{"formula": "SiP₄H₈", "sg": "P2₁/c, No. 14", "xc": "ML-r²SCAN+rVV10", "predicted VBM–CBM gap [eV]": 3.62}
{"formula": "Ge₂NiInSn₅", "sg": "Amm2, No. 38", "xc": "ML-DFT-r2SCAN", "predicted VBM–CBM gap [eV]": 0.00}
{"formula": "Fe₃Ni₂Si", "sg": "R-3m, No. 166", "xc": "ML-DFT-r2SCAN", "predicted VBM–CBM gap [eV]": 0.00}
{"formula": "Fe₅Mn₆Ge₇", "sg": "P-1, No. 2", "xc": "ML-DFT-r2SCAN", "predicted VBM–CBM gap [eV]": 0.00}